Estimated by a model fitted to DFT

Formula, Case, Theory, Result
fluorite calcium fluoride, Cl_F–Sc_Ca pair, estimated HSE06 hybrid DFT, complex binding energy (positive if bound) for (Cl_F-Sc_Ca) (q = 0) from Cl_F (q = 0) + Sc_Ca (q = 0) 0.55 eV
zinc oxide (ZnO), F_O–Cᵢ pair, ML-estimated HSE06 hybrid DFT, complex binding energy (positive if bound) for neutral defects 0.3 eV